Output of a DFT surrogate:

Calculations on OSeSrZn [Cmcm] with ML-r2SCAN meta-GGA yield a vibrational free energy at 1000 K of -376 meV per atom.
Calculations on SeAs [P63/mmc] with ML-r2SCAN meta-GGA yield a vibrational free energy at 1000 K of -462 meV per atom.
Calculations on Ag6F12Nb [R-3] with ML-r2SCAN meta-GGA yield a vibrational free energy at 1000 K of -428 meV per atom.
With ML-r2SCAN meta-GGA, we obtain for MoNa3O5 [Pnma] a vibrational free energy at 1000 K of -272 meV per atom.
With ML-r²SCAN+U+rVV10, we obtain for Rb2CrCl5 [P4/mmm] a vibrational free energy at 1000 K of -446 meV per atom.
Calculations on Ca3NiPtO6 [R-3c] with ML-r²SCAN+U yield a vibrational free energy at 1000 K of -240 meV per atom.
With ML-r2SCAN meta-GGA, we obtain for Ca6Mo2O10S9Sc6 [R-3c] a vibrational free energy at 1000 K of -264 meV per atom.
Calculations on Ba2Mn2OS2F2 [I4/mmm] with ML-r2SCAN meta-GGA yield a vibrational free energy at 1000 K of -373 meV per atom.
Calculations on F12Sb2Sr [C2/m] with ML-r²SCAN+rVV10 yield a vibrational free energy at 1000 K of -287 meV per atom.
With ML-r2SCAN meta-GGA, we obtain for ordered CdSe0.75S0.25 [P-62m] a vibrational free energy at 1000 K of -483 meV per atom.
With ML-r2SCAN meta-GGA, we obtain for ordered K0.5Li0.5C [Pmmn] a vibrational free energy at 1000 K of -271 meV per atom.
With ML-r2SCAN meta-GGA, we obtain for AuCu5F4 [Cm] a vibrational free energy at 1000 K of -381 meV per atom.
Calculations on B2W [P6/mmm] with ML-r2SCAN meta-GGA yield a vibrational free energy at 1000 K of -162 meV per atom.
With ML-r2SCAN meta-GGA, we obtain for CrSb [P6_3/mmc] a vibrational free energy at 1000 K of -400 meV per atom.
With ML-r2SCAN meta-GGA, we obtain for LiSSeY [R3m] a vibrational free energy at 1000 K of -384 meV per atom.
Calculations on As2NNd9O3S6 [C2/c] with ML-r2SCAN meta-GGA yield a vibrational free energy at 1000 K of -368 meV per atom.